BaLa(PO4)F2 (space group Cc) by ML-HSE06 => predicted E_gap 7.3 eV
cubic AsBa₃Na₃P₂ (space group Pm3̄m) by ML-HSE06 => predicted E_gap 1.2 eV
La2IrTa3O12 (space group C2) by ML-HSE06 => predicted E_gap 3.1 eV
orthorhombic ordered Al₂Te₀.₀₆₂₅Se₂S₀.₉₃₇₅ (space group Imm2) by ML-HSEsol => predicted E_gap 2.9 eV
Er6Ti2Ge4O21 (space group Fd-3m) by ML-HSE06 (remark: 4f levels left out) => predicted E_gap 4.9 eV
monoclinic Br₃S (space group C2/m) by ML-HSE06 => predicted E_gap 2.5 eV
monoclinic Ca₂CrSe₆Tl₃ (space group C2/m) by ML-HSE06 => predicted E_gap 0.0 eV
cubic BaLaO₆ScTi (space group F4̄3m) by ML-HSE06 => predicted E_gap 4.2 eV
monoclinic AsIn₃SSe₂ (space group Cm) by ML-DD-r2SCANH with spin-orbit coupling => predicted E_gap 1.4 eV
Sr2RuBiSb (space group P4/mmm) by ML-HSE06 => predicted E_gap 0.0 eV
orthorhombic Ca₃Se₄Sn (space group Pmm2) by ML-HSE06 => predicted E_gap 0.9 eV
BaMgAsF (space group P4/nmm) by ML-GW (G0W0 from r2SCAN) => predicted E_gap 2.8 eV